{"compound": "Ga4Ge3SiSe4", "space_group": "P1", "method": "ML-HSE06", "estimated least direct gap [eV]": 1.39}
{"compound": "orthorhombic perovskite NaUO3", "method": "ML-HSE06", "estimated least direct gap [eV]": 3.50}
{"compound": "trigonal Co4Ta2O9", "space_group": "P-3c1", "method": "ML-r2SCAN+U+rVV10", "estimated least direct gap [eV]": 2.95}
{"compound": "triclinic C24H22MnN4S4", "space_group": "P-1", "method": "ML-HSE06", "estimated least direct gap [eV]": 2.91}
{"compound": "monoclinic Cu2CdSiSe2S2", "space_group": "C2", "method": "ML-r2SCAN", "estimated least direct gap [eV]": 1.08}
{"compound": "RbCaSbF6", "space_group": "P312", "method": "ML-HSE06", "estimated least direct gap [eV]": 5.62}
{"compound": "tetragonal Mg4Ni2GeO8", "space_group": "I4/mmm", "method": "ML-HSE06", "estimated least direct gap [eV]": 4.53}
{"compound": "monoclinic Cs2SnTe2Se", "space_group": "C2/m", "method": "ML-r2SCAN+rVV10", "estimated least direct gap [eV]": 1.75}
{"compound": "monoclinic Fe3Zn(PO4)4", "space_group": "Pm", "method": "ML-HSE06", "estimated least direct gap [eV]": 2.08}
{"compound": "tetragonal NpBr4", "space_group": "I41/amd", "method": "ML-HSE06", "estimated least direct gap [eV]": 2.24}
{"compound": "tetragonal Rb2ZrGePtS6", "space_group": "P-4", "method": "ML-HSE06", "estimated least direct gap [eV]": 2.54}
{"compound": "tetragonal PbTe2Se", "space_group": "P-421m", "method": "ML-HSE06", "estimated least direct gap [eV]": 0.73}
{"compound": "monoclinic Cs32Zn8AgAu7S16", "space_group": "C2/m", "method": "ML-r2SCAN+rVV10", "estimated least direct gap [eV]": 1.01}
{"compound": "Mg2ZnAs2", "space_group": "Cmc21", "method": "ML-HSE06", "estimated least direct gap [eV]": 1.52}
{"compound": "orthorhombic YSc7Ir8S24", "space_group": "Fmm2", "method": "ML-HSE06", "estimated least direct gap [eV]": 1.75}
{"compound": "monoclinic KRhF4", "space_group": "P21/c", "method": "ML-r2SCAN", "estimated least direct gap [eV]": 1.47}
{"compound": "C8F2I3NO4Pb", "space_group": "P31", "method": "ML-HSE06", "estimated least direct gap [eV]": 3.55}
{"compound": "monoclinic EuNiNpO5", "space_group": "C2/c", "method": "ML-HSE06", "estimated least direct gap [eV]": 2.38}
{"compound": "trigonal KBiHgF6", "space_group": "P-31c", "method": "ML-HSE06", "estimated least direct gap [eV]": 5.05}
{"compound": "orthorhombic BaLaCoO4", "space_group": "P212121", "method": "ML-r2SCAN+U", "estimated least direct gap [eV]": 2.01}
{"compound": "orthorhombic ScTi2O4N", "space_group": "Cmcm", "method": "ML-HSE06", "estimated least direct gap [eV]": 3.36}
{"compound": "tetragonal Cs2BeS2", "space_group": "P42/mcm", "method": "ML-HSE06", "estimated least direct gap [eV]": 3.80}
{"compound": "Ca2InO4", "space_group": "Imma", "method": "ML-HSE06", "estimated least direct gap [eV]": 2.03}
{"compound": "rhombohedral ordered Zr0.4Ti0.6N2", "space_group": "R-3m", "method": "ML-r2SCAN", "estimated least direct gap [eV]": 0.57}
{"compound": "monoclinic AgGa2O2(SeO4)", "space_group": "C2/m", "method": "ML-HSE06", "estimated least direct gap [eV]": 1.99}
{"compound": "monoclinic SrSnO4", "space_group": "P21/c", "method": "ML-r2SCAN", "estimated least direct gap [eV]": 2.99}
{"compound": "BaMnF5", "space_group": "C2/c", "method": "ML-HSE06", "estimated least direct gap [eV]": 4.12}
{"compound": "orthorhombic ZnBeSe2", "space_group": "C2221", "method": "ML-HSE06+D3", "estimated least direct gap [eV]": 3.58}
{"compound": "orthorhombic ordered Cs0.75Rb2.25NbSe4", "space_group": "Pmm2", "method": "ML-r2SCAN+rVV10", "estimated least direct gap [eV]": 1.94}
{"compound": "rhombohedral AgCaHS", "space_group": "R3m", "method": "ML-PBEsol", "estimated least direct gap [eV]": 2.00}
{"compound": "monoclinic Na(F2)2(HF2)", "space_group": "C2/m", "method": "ML-HSE06", "estimated least direct gap [eV]": 4.60}
{"compound": "trigonal La3AcTe6", "space_group": "P-3m1", "method": "ML-r2SCAN+rVV10", "estimated least direct gap [eV]": 1.79}